compound & space group & case & method & remark & transition level above valence band (+1/0) [eV] \\
\hline
AlGeP & P3m1, no. 156 & substitutional O on the P site & ML-r2SCAN with HSE06 band edges & further charges may be stable & 0.35 \\
CdTe & P63mc & interstitial Cd & ML-HSE06 & further charges may be stable & 1.30 \\
NiTi₂O₅ & Cmcm, no. 63 & Ti vacancy & ML-r2SCAN with HSE06 band edges & further charges may be stable & 0.76 \\
GaN & P63mc & N vacancy & ML-HSE06 & further charges may be stable & 3.02 \\
Ga₅C₃N & P6₃/mmc, no. 194 & native C interstitial & ML-HSE06 & further charges may be stable & 0.90 \\
YAgS₂ & P4̄2₁m, no. 113 & native Ag interstitial & ML-HSE06 & further charges may be stable & 2.23 \\
ScGeNbO₆ & Pna2₁, no. 33 & substitutional Cl on the O site & ML-HSE06 & further charges may be stable & 4.09 \\
CsNbB₂O₆ & Pmn2₁, no. 31 & H interstitial defect & ML-r2SCAN with HSE06 band edges & further charges may be stable & 3.82 \\
VRuAs & F4̄3m, no. 216 & substitutional Se on the As site & ML-r2SCAN with HSE06 band edges & further charges may be stable & 1.15 \\
AgCd2AlO4 & I-42m & Ti on Al's site & ML-DD-RSH-CAM & further charges may be stable & 2.23 \\
BaTaF7 & Pa-3 & Pd on F's site & ML-HSE06 & further charges may be stable & 4.36 \\
SrSi₇P₁₀ & P1, no. 1 & H interstitial defect & ML-r2SCAN with HSE06 band edges & further charges may be stable & 1.32 \\